Machine-learning estimates, not calculations

{"formula": "4H-SiC", "sg": "P63mc, #186", "case": "indium hopping between interstitial positions, singly negative", "xc": "surrogate DFT-HSE06", "migration barrier [eV]": 2.24}
{"formula": "zinc-blende ZnS", "sg": "F-43m, #216", "case": "diffusion of the Zr(Zn)-Vac(Zn) complex, doubly negative", "xc": "ML-estimated DFT-r2SCAN", "migration barrier [eV]": 1.61}